1. Ni6TiVSe8 (F-43m): ML-DFT-r2SCAN shear modulus 24.4 GPa
2. crystalline SiCd on amorphous ZrO2: ML-DFT-r2SCAN (remark: a learned potential made the glass; this method failed a lab check) effective work function 3.81 eV
3. LaPd2Ga (Pmmn), (100) surface: ML-RPBE adsorption energy of H by RPBE -0.40 eV
4. orthorhombic ScGe (010)/hexagonal Hf3Al3C5 (0001) junction: ML-r²SCAN+rVV10 (remark: this method failed a lab check) work of separation 2.19 J/m²
5. TmMnSn (Pnma): ML-DFT-r2SCAN shear modulus 43.2 GPa
6. Ge (R-3m), Mg as a dilute alloying solute: ML-r²SCAN+rVV10 heat of solution from its element 0.74 eV
7. amorphous Sr43W30C16H11 at 2.798 g/cm³: ML-r²SCAN+rVV10 (remark: a learned potential made the glass) formation energy 0.16 eV/atom
8. Hf12Zn7Ni32Sn7 (Fm-3m): ML-DFT-r2SCAN estimated band gap 0.00 eV
9. two-layer ZnC4H2O4(H2O)2: ML-r²SCAN+rVV10 (remark: this method failed a lab check) work of separation 0.621 J/m²
10. SnS monolayer in contact with Mg (10-10): ML-r²SCAN+rVV10 unrelaxed work of separation 0.66 J/m²
11. Cl2PdO4F2 (Pnma), (100) face, from the bulk band edges: ML-DFT-HSE06 ionization energy 8.09 eV
12. Ca0.5Pb0.5GeO3/CaTiO3 on BiScO3(001): an ML model of a dielectric-dependent hybrid with spin–orbit coupling (remark: this method failed a lab check) electron barrier from the first layer into the second 1.24 eV
13. Ca3Ni2Ga9 (Immm), (010) face: ML-DFT-r2SCAN surface energy 1.01 J/m2
14. Cs2Li2IrO4 (C2/m), (11-1) face: ML-DFT-r2SCAN ionization energy 2.07 eV
15. ordered YCu6Sn0.5Ge1.5 (Pnma): ML-DFT-r2SCAN plasma frequency 3.33 eV
16. C15H15F2NO3 (P-1): ML-DFT-HSE06 estimated band gap 4.07 eV
17. HgCl2 (C2/m), at 300 K: ML-r²SCAN+rVV10 isotopically pure lattice thermal conductivity 0.87 W/(m K)
18. Sr2Au6Sn3 (P-62m): ML-DFT-r2SCAN estimated band gap 0.00 eV
19. AlTlCuSn (I4/mmm): ML-DFT-r2SCAN estimated band gap 0.00 eV
20. Er2CS (R-3m): ML-r²SCAN+rVV10 shear modulus 93 GPa
21. non-crystalline Ge24Sb25Te9Se42 (at.%): ML-r²SCAN+D3 (remark: a learned potential made the glass) formation energy -0.09 eV/atom
22. non-crystalline (HfO2)0.624(La2O3)0.156(SiO2)0.116(TiO2)0.104: ML-r²SCAN with HSE06's shift (remark: a learned potential made the glass; this method failed a lab check) estimated Tauc gap 4.62 eV
23. Y3Cu2Ga9 (Imm2), (100) face: ML-DFT-r2SCAN surface energy 1.06 J/m2
24. CaScBiS4 (P2/m): ML-DFT-HSE06 estimated band gap 1.99 eV
25. non-crystalline Si40H31C23N6 (2.464 g/cm3): ML-r²SCAN+rVV10 (remark: a learned potential made the glass) formation energy -0.04 eV/atom
26. K6Mg4NbAsO12 (R3m): ML-HSEsol estimated band gap 4.40 eV
27. orthorhombic TlI (001)/cubic GaAs (111)A heterostructure, fit 3: ML-r²SCAN+rVV10 with HSE06 band edges valence offset (film less substrate) -1.24 eV
28. amorphous Ba10Te51S39: ML-r²SCAN with HSE06's shift (remark: a learned potential made the glass; this method failed a lab check) estimated Tauc gap 0.88 eV
29. M'-GdTaO4 (11-1)/cubic Bi4Si3O12 (100) heterostructure: ML-r²SCAN+rVV10 with HSE06 band edges (remark: 4f levels left out) valence offset (film less substrate) -0.44 eV
30. Ba2SiTe2S2 (P21/m): ML-DFT-HSE06 electronic permittivity 5.35
31. Na12W3Se12S2O (Pnma): ML-DFT-r2SCAN mean lattice thermal conductivity with one isotope of each element at 300 K by the Boltzmann equation in r2SCAN 0.50 W/(m K)
32. Ba2NbO(AsO4)2F (P1), (101) face: ML-DFT-r2SCAN surface energy 0.54 J/m2